{"compound": "Al2O3 with a Nb3Zr overlayer, interfacial oxygen 7 nm⁻²", "method": "ML-r2SCAN", "remark": "a learned potential made the glass; this method failed a lab check", "EWF [eV]": 3.95}
{"compound": "amorphous Ta–Si–Y–O–N (20.2 at.% Ta, 8.2 at.% Si, 7.1 at.% Y, 38.7 at.% O and 25.8 at.% N)", "method": "ML-HSE06", "remark": "a learned potential made the glass", "predicted band gap Eg including band-tail states [eV]": 3.40}
{"compound": "FeCo3Pt3B3", "space_group": "P63mc", "system": "(10-10) surface", "method": "ML-PBEsol", "γ_surf [J/m^2]": 2.29}
{"compound": "Ti10La3Si3", "space_group": "#189", "method": "ML-r2SCAN", "ωp [eV]": 1.69}
{"compound": "NaSbO3/CaSnO3 heterojunction, coherently strained to (001)-oriented BaTiO3", "method": "an ML model of a dielectric-dependent hybrid+SOC", "remark": "this method failed a lab check", "conduction band offset (CaSnO3 relative to NaSbO3) [eV]": 1.78}
{"compound": "Fe2OSe2", "space_group": "#44", "method": "ML-HSE06", "predicted band gap Eg [eV]": 1.62}
{"compound": "Al2O3 with a crystalline CuZn overlayer", "method": "ML-r2SCAN", "remark": "a learned potential made the glass", "work of separation with slabs frozen at the interface geometry [J/m^2]": 0.78}
{"compound": "P21/c MoO2(010) on P-3m1 La2O3(0001)", "method": "ML-r2SCAN+rVV10", "remark": "this method failed a lab check", "work of separation W_sep [J/m^2]": 1.30}
{"compound": "SmBiO3", "space_group": "#185", "method": "ML-r2SCAN+U", "formation energy per atom [eV atom⁻¹]": -2.59}
{"compound": "Zn3GaTeRhSe5", "space_group": "P21/c", "method": "ML-r2SCAN+rVV10", "formation energy per atom [eV atom⁻¹]": -0.63}
{"compound": "R-3m BaTiF6(10-10) on F-43m SiC(100)", "method": "ML-r2SCAN+rVV10", "remark": "this method failed a lab check", "work of separation W_sep [J/m^2]": 1.26}
{"compound": "KZn2P3", "space_group": "Pmc21", "method": "ML-r2SCAN+rVV10", "mh* [m0]": 0.68}
{"compound": "InMoO4", "space_group": "#65", "system": "indium–molybdenum anti-site defect pair, charge: 0", "method": "ML-r2SCAN+U", "ΔE for site exchange of a nearby atom pair [eV]": 1.03}
{"compound": "MgAl2Se3S", "space_group": "P1", "method": "ML-r2SCAN", "predicted band gap Eg [eV]": 3.41}
{"compound": "InHfN2", "space_group": "#166", "system": "(10-14) surface plane", "method": "ML-RPBE", "DFT (RPBE) adsorption energy for O* [eV]": 0.43}
{"compound": "MgPd14Ga", "space_group": "#139", "method": "ML-r2SCAN", "ωp [eV]": 4.36}